# Learned estimates of DFT results for real and hypothetical materials (not simulated directly)

According to ML-r2SCAN, HgCu3Se4 (P-43m) has a formation energy of -0.17 eV per atom.
At the ML-HSE06 level, Cr8EuLa3Na4O32 (P-1) shows an estimated band gap of 3.07 eV.
According to ML-r2SCAN+rVV10, non-crystalline yttrium lanthanum silicon niobium oxynitride (La/(Y+La+Si+Nb) = 0.17, Si/(Y+La+Si+Nb) = 0.13, Nb/(Y+La+Si+Nb) = 0.1, N/(N+O) = 0.2) (remark: a learned potential made the glass) has a density of 5.15 g/cm³.
According to ML-HSEsol, NaLi2GeH3Se2 (I4cm) has an estimated band gap of 3.20 eV.
According to ML-r2SCAN, the germanium–magnesium anti-site defect pair in Mg2GeS4 (Fd-3m) (charge: 0) has an energy to exchange two nearby atoms of 1.41 eV.
At the ML-r2SCAN+rVV10 level, a bilayer of HfI2 (remark: this method failed a lab check) shows a work of separation of 0.257 J/m².
At the ML-r2SCAN+rVV10 level, non-crystalline Ge0.41Sb0.34Se0.25 (remark: a learned potential made the glass) shows a Young's modulus of 38.7 GPa.
At the ML-r2SCAN+rVV10 level, non-crystalline As0.18Te0.12Se0.7 (remark: a learned potential made the glass) shows a Young's modulus of 14.1 GPa.
According to ML-r2SCAN+rVV10 with HSE06 band edges, MgGeAs2 (110) on a BP (110) substrate has a valence offset (film less substrate) of -0.15 eV.
At the ML-r2SCAN+rVV10 level, Y2TeS2 (P-3m1) shows a hole mass of 0.58 m_e.
According to ML-PBEsol, Cd2ScLaLi2Sb4 (P-3m1) has a shear modulus of 26.2 GPa.
According to ML-r2SCAN+rVV10 with HSE06 band edges, Ni (001) on monazite-structured LaPO4 (001) has an electron barrier of 3.23 eV.